- Bi₃GeSe₂ (space group No. 71): ML-r2SCAN meta-GGA ρ(300 K) 44.2 μΩ·cm
- Fe-Pt compound Fe₇Pt (space group No. 187): ML-DFT (PBEsol) ρ(300 K) 11.9 μΩ·cm
- Zr-Pt compound ZrPt₃ (space group No. 221): ML-r2SCAN meta-GGA ρ(300 K) 11.1 μΩ·cm
- YRu2Ni2 (space group I4/mmm): ML-r2SCAN meta-GGA ρ(300 K) 31.0 μΩ·cm
- Ba2IrCu (space group R3m): ML-r2SCAN meta-GGA ρ(300 K) 28.2 μΩ·cm
- Yb₃CuGeRh₆O₆ (space group No. 189): ML-r2SCAN meta-GGA ρ(300 K) 64 μΩ·cm
- CuNiSn3B2Ir4 (space group P4/mmm): ML-r2SCAN meta-GGA ρ(300 K) 28.1 μΩ·cm
- SmRhZn (space group P-62m): ML-r2SCAN meta-GGA ρ(300 K) 45.8 μΩ·cm
- zirconium sulfide Zr₂₁S₈ (space group No. 87): ML-PBEsol with spin–orbit coupling ρ(300 K) 165 μΩ·cm
- hafnium scandium iron germanide HfSc₃Fe₄Ge₄ (space group No. 12): ML-r2SCAN meta-GGA ρ(300 K) 114 μΩ·cm
- Y-Ga-Ru compound YGaRu₄ (space group No. 127): ML-r2SCAN meta-GGA ρ(300 K) 73 μΩ·cm
- BaSrAl3Zn3B4 (space group I4/mmm): ML-r2SCAN meta-GGA ρ(300 K) 22.3 μΩ·cm
- Ba-Ca-Mg-Rh compound BaCa₂MgRh (space group No. 123): ML-PBEsol with spin–orbit coupling ρ(300 K) 28.0 μΩ·cm
- ordered Cu₂Te₂.₅Se₀.₅ (space group No. 111): ML-r2SCAN meta-GGA ρ(300 K) 70 μΩ·cm
- Y-Au compound YAu₂ (space group No. 139): ML-r2SCAN meta-GGA ρ(300 K) 10.2 μΩ·cm
- Ba₂ScCd₃CuSn₃ (space group No. 157): ML-r2SCAN meta-GGA ρ(300 K) 77 μΩ·cm
- Cs-Zn-Tl compound CsZnTl₄ (space group No. 71): ML-r2SCAN meta-GGA ρ(300 K) 63 μΩ·cm
- Ta21Pd3Se8S3 (space group Pmm2): ML-PBEsol with spin–orbit coupling ρ(300 K) 123 μΩ·cm
- SrScP₄Pt₄ (space group No. 4): ML-r2SCAN meta-GGA ρ(300 K) 91 μΩ·cm
- lithium platinum arsenide Li₆Pt₅As (space group No. 10): ML-r2SCAN meta-GGA ρ(300 K) 9.4 μΩ·cm
- Ba-Mg-In compound Ba₂MgIn₇ (space group No. 115): ML-r2SCAN meta-GGA ρ(300 K) 29.9 μΩ·cm
- tungsten technetium silicide W₂Tc₅Si₂ (space group No. 60): ML-r2SCAN meta-GGA ρ(300 K) 89 μΩ·cm
- platinum yttrium silicide Pt₄YSi₃ (space group No. 31): ML-r2SCAN meta-GGA ρ(300 K) 75 μΩ·cm
- ordered Ti₄Si₁.₅Ge₃.₅ (space group No. 191): ML-PBEsol with spin–orbit coupling ρ(300 K) 36.0 μΩ·cm
- HfPdP (space group P-62m): ML-r2SCAN meta-GGA ρ(300 K) 117 μΩ·cm
- CsPt₉AgInSb₂ (space group No. 38): ML-r2SCAN meta-GGA ρ(300 K) 32.1 μΩ·cm
- Mg₂CdSi₆Pd₉ (space group No. 48): ML-PBEsol with spin–orbit coupling ρ(300 K) 31.3 μΩ·cm
- Sr-Pt compound Sr₇Pt₅ (space group No. 12): ML-r2SCAN meta-GGA ρ(300 K) 35.7 μΩ·cm
- ScTaCo4 (space group F-43m): ML-r2SCAN meta-GGA ρ(300 K) 38.1 μΩ·cm
- magnesium nickel germanide MgNiGe (space group No. 129): ML-r2SCAN meta-GGA ρ(300 K) 16.8 μΩ·cm
- ordered Hf₀.₈Ti₀.₂N (space group No. 156): ML-PBEsol with spin–orbit coupling ρ(300 K) 32.5 μΩ·cm
- Zr-Pd-Ir compound Zr₂PdIr (space group No. 123): ML-DFT (PBEsol) ρ(300 K) 29.4 μΩ·cm